Estimated by a model fitted to DFT

Q: What does surrogate r2SCAN+rVV10 give for Cu3Au (111) (Pm-3m) on top of CaHBr (001) (P4/nmm) (remark: this method failed a lab check: work of separation)?
A: The separation work is 0.3 J/m2.

Q: What does surrogate r2SCAN+rVV10 give for Cu (110) (Fm-3m) on top of SrCO3 (101) (Pnma) (remark: this method failed a lab check: work of separation)?
A: The separation work is 0.8 J/m2.

Task: estimate the surrogate r2SCAN+rVV10 result for LuRh2 (110) (Fd-3m) on top of YNi2 (110) (Fd-3m).
Answer: separation work 4.8 J/m2

Q: What does surrogate r2SCAN+rVV10 give for Ta2Se3 (10-1) (P2_1/m) on top of CuAlSe2 (110) (I-42d) (remark: this method failed a lab check: work of separation)?
A: The separation work is 0.3 J/m2.

Q: What does surrogate r2SCAN+rVV10 give for P-6m2 WC(10-10) on Fd-3m ZnCr2O4(110) (remark: this method failed a lab check: work of separation)?
A: The separation work is 1.5 J/m2.

Task: estimate the surrogate r2SCAN+rVV10 result for AlTi4N3 (0001) (P6_3/mmc) on top of Ag (100) (Fm-3m).
Answer: separation work 3.3 J/m2

Task: estimate the surrogate r2SCAN+rVV10 result for Ca3WO6 (10-1) (P2_1/c) on top of MgTe2 (110) (Pa-3).
Answer: separation work 0.9 J/m2

Q: What does surrogate r2SCAN+rVV10 give for Pm-3m YAg(110) on Pm-3m LaMg(100)?
A: The separation work is 1.6 J/m2.

Q: What does surrogate r2SCAN+rVV10 give for Bi(0001) on B-ended ScB2(0001) (aluminium diboride structure) (remark: this method has passed no lab check, and failed one on pairs that react)?
A: The ideal work of separation (W_sep) is 1.6 J/m2.

Task: estimate the surrogate r2SCAN+rVV10 result for ZrSi2 (001) (Cmcm) on top of W (100) (Im-3m).
Answer: separation work 4.9 J/m2

Q: What does surrogate r2SCAN+rVV10 give for Pmmn Ag3Sn(001) on Pnnm RuSb2(010) (remark: this method failed a lab check: work of separation)?
A: The separation work is 1.4 J/m2.

Q: What does surrogate r2SCAN+rVV10 give for Ir (110) (Fm-3m) on top of HgF2 (100) (Fm-3m) (remark: this method failed a lab check: work of separation)?
A: The separation work is 2.5 J/m2.

Q: What does surrogate r2SCAN+rVV10 give for Co (0001)/RhSi (110) (remark: this method has passed no lab check, and failed one on pairs that react)?
A: The ideal work of separation (W_sep) is 3.4 J/m2.

Q: What does surrogate r2SCAN+rVV10 give for C2/m TiO(20-1) on P63/mmc Co(0001)?
A: The separation work is 3.5 J/m2.

Task: estimate the surrogate r2SCAN+rVV10 result for NbN (100) (Fm-3m) on top of Au (100) (Fm-3m).
Answer: separation work 1.7 J/m2

Q: What does surrogate r2SCAN+rVV10 give for PtCoO2 (0001) (R-3m) on top of ZnF2 (100) (P4_2/mnm) (remark: this method failed a lab check: work of separation)?
A: The separation work is 1.9 J/m2.

Q: What does surrogate r2SCAN+rVV10 give for Cu (100) (Fm-3m) on top of LaAlO3 (10-14) (R-3c) (remark: this method failed a lab check: work of separation)?
A: The separation work is 1.1 J/m2.

Q: What does surrogate r2SCAN+rVV10 give for Ba5Ta4O15 (0001) (P-3m1) on top of SnSe (010) (Cmcm)?
A: The separation work is 0.4 J/m2.

Q: What does surrogate r2SCAN+rVV10 give for LiGa (100) (Fd-3m) on top of NaBr (100) (Fm-3m) (remark: this method failed a lab check: work of separation)?
A: The separation work is 0.5 J/m2.

Task: estimate the surrogate r2SCAN+rVV10 result for R-3 CaSnO3(10-14) on P4/nmm SnO(001).
Answer: separation work 0.5 J/m2

Task: estimate the surrogate r2SCAN+rVV10 result for P63/mmc Na3As(0001) on I-42d CaGeN2(110).
Answer: separation work 0.6 J/m2

Task: estimate the surrogate r2SCAN+rVV10 result for Cu (110) (Fm-3m) on top of NbO (100) (Pm-3m).
Answer: separation work 3.1 J/m2

Q: What does surrogate r2SCAN+rVV10 give for Mg (0001)/ReO3 (110) (remark: this method has passed no lab check, and failed one on pairs that react)?
A: The ideal work of separation (W_sep) is 2.2 J/m2.

Task: estimate the surrogate r2SCAN+rVV10 result for R-3m NaTmS2(10-14) on Pnma Sb2Se3(100).
Answer: separation work 0.3 J/m2